# Approximate values from a learned model for real and hypothetical materials

When B7H8Cl3N4OTe in P-1 is calculated with ML-r²SCAN+rVV10, the energy of formation is -0.71 eV per atom.

We ran ML-HSE06 + spin-orbit coupling on In0.4375Ga0.5625As0.75Sb0.25/In0.5Al0.5As0.5Sb0.5 on In0.49Ga0.51As(001) (remark: this method failed a lab check) and found that its electron barrier from the first layer into the second is 0.66 eV.

We ran ML-r²SCAN with HSE06 band edges on Hf-site Cu (Cu_{Hf}) in orthorhombic HfO4Se in Cmcm (remark: further charges may be stable) and found that its transition level above valence band (+1/0) is 0.72 eV.

We ran ML-r²SCAN+rVV10 on amorphous Sb38As13Se49 (remark: a learned potential made the glass) and found that its density is 5.23 g/cm³.

We ran ML-r²SCAN on amorphous iron-boron-phosphorus alloy (72 at.% Fe, 20 at.% B and 8 at.% P) (remark: a learned potential made the glass) and found that its formation energy is -0.05 eV/atom.

We ran ML-HSE06 on orthorhombic I3InSn in Pnma and found that its estimated band gap is 2.10 eV.

We ran ML-RPBE on the (210) surface plane of orthorhombic GeLu in Pnma and found that its adsorption energy of C by RPBE is 2.96 eV.

We ran ML-r²SCAN+rVV10 on PtTe/monolayer MoSSe (Se side down) and found that its unrelaxed work of separation is 0.34 J/m².

We ran ML-r²SCAN+rVV10, from the Fermi surface on rhombohedral In4Sb3 in R3m and found that its mean plasma frequency is 3.86 eV.

When I-4 Cu2ZnSnS4(001) on Cmce Ta3I7(001) is calculated with ML-r²SCAN+rVV10 with HSE06 band edges, the valence offset (film less substrate) is 0.30 eV.

When the a-SiO2–RuZr interface is calculated with ML-r²SCAN (remark: a learned potential made the glass; this method failed a lab check), the effective work function is 3.68 eV.

When monoclinic HgS6Se2Zn3 in P2_1 (300 K) is calculated with ML-r²SCAN, the isotopically pure lattice thermal conductivity is 1.28 W/(m K).

When amorphous germanium-silicon-selenium-sulfur (11 at.% Ge, 10 at.% Si, 15 at.% Se and 64 at.% S) is calculated with ML-r²SCAN+D3 (remark: a learned potential made the glass), the estimated gap without tail states is 2.32 eV.

We ran ML-r²SCAN on the (010) surface plane of monoclinic MnO6Si2Zn in C2/c and found that its surface energy is 0.90 J/m².

When the (100) surface plane of orthorhombic Ba2O5W in Pna2_1 is calculated with ML-r²SCAN, the surface energy is 0.63 J/m².

We ran ML-r²SCAN with HSE06 band edges on Cu-site Mg (Mg_{Cu}) in hexagonal CuSe7SiTb3 in P6_3 (defect formation energy minimized over growth conditions) (remark: further charges may be stable) and found that its formation energy with Fermi level in mid gap is 0.73 eV.

We ran ML-r²SCAN+rVV10 on cubic gadolinium oxide (110) on a xenotime terbium phosphate (100) substrate (remark: this method failed a lab check) and found that its work of separation is 1.26 J/m².

We ran ML-r²SCAN on the (110) surface plane of monoclinic K3NbS3Te in Pm and found that its ionization potential is 4.63 eV.

We ran ML-r²SCAN on Dy2Se3 in R-3c and found that its electronic permittivity by r2SCAN is 6.46.

We ran ML-r²SCAN with HSE06 band edges on ScCo deposited on diamond(001) (remark: this method failed a lab check) and found that its electron barrier is 4.06 eV.

When orthorhombic EuFrSe4Si in P2_12_12_1 is calculated with ML-r²SCAN+rVV10, the shear modulus is 10.8 GPa.

We ran ML-HSE06 on a vacancy on the N sublattice (V_{N}) in orthorhombic Ga7In3N14Sr6 in Pmc2_1 (remark: further charges may be stable) and found that its transition level above valence band (+1/0) is 1.94 eV.

We ran ML-r²SCAN+U on triclinic NiO6SbZn in P-1 and found that its mean electron mass is 4.5 electron masses.

When Bi on Ra's site in RaBi2Se4 in Fddd is calculated with ML-HSE06 (remark: further charges may be stable), the transition level above valence band (0/-1) is 1.30 eV.